Machine-learning estimates, not calculations

Q: What does surrogate HSE06 give for one Li atom in an interstitial position directly beside an interstitial Ni atom in monoclinic HfO2?
A: The binding energy for Li_i(+1) + Ni_i(+3) → Li_i–Ni_i(+4) is -0.56 eV.